Surrogate-model predictions

## bixbyite indium oxide (Ia-3), (Be_In–Li_In) defect complex
surrogate HSE06 results
binding energy (positive if they attract) (between neutral defects): 1.35 eV

## hexagonal boron nitride, (O_N–Zr_B) defect complex
estimated HSE06 results
binding energy (positive if they attract) (between neutral defects): 3.56 eV

## zinc selenide, (Be_Zn–Si_Zn) defect complex
ML-estimated HSE06 results
binding energy (positive if they attract) (Be_Zn(0) + Si_Zn(+2) → Be_Zn–Si_Zn(+2)): 0.1 eV

## zinc-blende GaP (F-43m), interstitial Cl next to interstitial H
ML-predicted HSE06 results
binding energy (positive if they attract) (between neutral defects): 1.8 eV

## monoclinic ZrO2 (P21/c), Si on O's site next to a vacancy of O
ML-HSE06 results
binding energy (positive if they attract) (Si_O(-2) + v_O(+1) → Si_O–v_O(-1)): 1.37 eV

## 4H-silicon carbide, (Cd_Si–S_C) defect complex
ML-predicted HSE06 results
binding energy (positive if they attract) (between neutral defects): 6.01 eV

## antiferrodistortive strontium titanate, (C_O–Cu_Ti) defect complex
surrogate HSE06 results
binding energy (positive if they attract) (between neutral defects): 5.47 eV

## gallium nitride, (Ta_Ga–V_Ga) defect complex
estimated HSE06 results
binding energy (positive if they attract) (Ta_Ga(+2) + v_Ga(0) → Ta_Ga–v_Ga(+2)): 0.8 eV

## rhombohedral lanthanum aluminate, (Ge_La–Ni_i) defect complex
ML-estimated HSE06 results
binding energy (positive if they attract) (Ge_La(+1) + Ni_i(0) → Ge_La–Ni_i(+1)): 1.48 eV

## zinc-blende Si0.5Ge0.5, (Mn_Ge–F_i) defect complex, chemically ordered alloy
surrogate HSE06 results
binding energy (positive if they attract) (Mn_Ge(+1) + F_i(-1) → Mn_Ge–F_i(0)): 0.9 eV

## zinc-blende ZnS (F-43m), Ag on Zn's site next to Nb on Zn's site
ML-HSE06 results
binding energy (positive if they attract) (Ag_Zn(0) + Nb_Zn(+1) → Ag_Zn–Nb_Zn(+1)): 0.18 eV

## alpha-beryllium oxide, (Mg_Be–Sr_Be) defect complex
surrogate HSE06 results
binding energy (positive if they attract) (Mg_Be(-2) + Sr_Be(-2) → Mg_Be–Sr_Be(-4)): 0.04 eV